At the ML-DFT (r2SCAN) level, amorphous SiO2/HfO2 with a mixed-oxide dipole layer (50% Lu, 50% Yb) (remark: a learned potential made the glass; this method failed a lab check; the HfO2 is largely crystalline) shows a ΔV_th of -0.26 V.
According to ML-DFT (r2SCAN), amorphous SiO2/HfO2 with a mixed-oxide dipole layer (75% Zr, 25% Ag) (remark: a learned potential made the glass; this method failed a lab check; the HfO2 is largely crystalline) has a ΔV_th of -0.42 V.
At the ML-DFT (r2SCAN) level, SnO_x-inserted amorphous SiO2/HfO2 at a cation dose of 3.6×10¹⁴ cm⁻² (remark: a learned potential made the glass; this method failed a lab check; the HfO2 is largely crystalline) shows a ΔV_th of -0.02 V.
At the ML-DFT (r2SCAN) level, amorphous SiO2/HfO2 with a mixed-oxide dipole layer (50% Sc, 50% Y) (remark: a learned potential made the glass; this method failed a lab check; the HfO2 is largely crystalline) shows a ΔV_th of -0.26 V.